Properties predicted by machine learning (not calculations).

With ML-HSE06 with spin–orbit coupling, we obtain for the junction between GaAsSb (Sb fraction 0.875) and ZnMgSe (Zn fraction 0.3125) on a (001) InP substrate (remark: this method failed a lab check) a conduction band discontinuity ΔE_c (positive if higher in the second layer) of 0.0 eV. Calculations on the junction between GeSn (Sn fraction 0.0625) and MgSSe (Se fraction 0.1875) on a (001) Si0.4375Ge0.5625 substrate with ML-HSE06 with spin–orbit coupling (remark: this method failed a lab check) yield a conduction band discontinuity ΔE_c (positive if higher in the second layer) of 0.5 eV.